Estimated by a model fitted to DFT

At the ML-r2SCAN+rVV10 level, Fm-3m ThN(111) on P63mc CdSe(10-10) (remark: this method failed a lab check: work of separation) shows an interface separation energy of 1.76 J/m^2.
At the ML-r2SCAN+rVV10 level, LaMg(110)/OsSb2(110) (remark: this method failed a lab check: work of separation) shows an interface separation energy of 2.05 J/m^2.
According to ML-r2SCAN+rVV10, P-31m Ta2N(10-10) on R-3m KYS2(10-14) (remark: this method failed a lab check: work of separation) has an interface separation energy of 1.31 J/m^2.
According to ML-r2SCAN+rVV10, Au(110)/Ac(111) has an interface separation energy of 3.17 J/m^2.
At the ML-r2SCAN+rVV10 level, Ca(001) bonded to rock salt-type ZrC(001) (remark: this method has passed no lab check, and failed one on pairs that react) shows a work of interfacial separation per unit area of 1.5 J/m^2.
According to ML-r2SCAN+rVV10, Fm-3m Co(111) on P42/mnm MgF2(110) (remark: this method failed a lab check: work of separation) has an interface separation energy of 0.61 J/m^2.
At the ML-r2SCAN+rVV10 level, Ti5Si3(10-10)/ferroelectric orthorhombic HfO2(100) (remark: this method failed a lab check: work of separation) shows an interface separation energy of 2.48 J/m^2.
According to ML-r2SCAN+rVV10, SrNb2O6(011)/RbO(011) has an interface separation energy of 0.74 J/m^2.